Estimated by a model fitted to DFT

1. film of cubic niobium-tin(100) on cubic sodium(100): ML-predicted r2SCAN+rVV10 work of separation W_sep 1.2 J/m²
2. film of monoclinic tricalcium tungstate (10-1) on rhombohedral bismuth ferrite (11-20): ML-predicted r2SCAN+rVV10 work of separation W_sep 2.5 J/m²
3. film of orthorhombic copper germanium telluride (121) on rhombohedral trinickel diselenide (01-12): ML-predicted r2SCAN+rVV10 work of separation W_sep 1 J/m²
4. film of cubic TiPtSn(110) on orthorhombic gold(III) oxide (010): ML-predicted r2SCAN+rVV10 work of separation W_sep 4.2 J/m²
5. P63/mmc C(0001) on P-62m Pd2Si(10-10): ML-predicted r2SCAN+rVV10 work of separation W_sep 0.5 J/m²
6. film of orthorhombic Ba2ZnBi2(010) on trigonal germanium dioxide (10-11): ML-predicted r2SCAN+rVV10 work of separation W_sep 1.3 J/m²
7. film of monoclinic Ni3Sn4(001) on hexagonal magnesium(10-10): ML-predicted r2SCAN+rVV10 work of separation W_sep 1.7 J/m²
8. film of orthorhombic magnesium dititanate (110) on rhombohedral aluminum fluoride (01-12): ML-predicted r2SCAN+rVV10 work of separation W_sep 1.1 J/m²
9. film of rhombohedral LaCuO3(01-12) on orthorhombic zirconium monosilicide (010): ML-predicted r2SCAN+rVV10 work of separation W_sep 5.7 J/m²
10. film of cubic ScNi2(111) on monoclinic niobium diarsenide (20-1): ML-predicted r2SCAN+rVV10 work of separation W_sep 3.1 J/m²
11. Cmcm BaPd(111) on Fm-3m NbC(100): ML-predicted r2SCAN+rVV10 work of separation W_sep 1.5 J/m²
12. Pa-3 MgSe2(100) on Fm-3m NaCl(100): ML-predicted r2SCAN+rVV10 work of separation W_sep 0.2 J/m²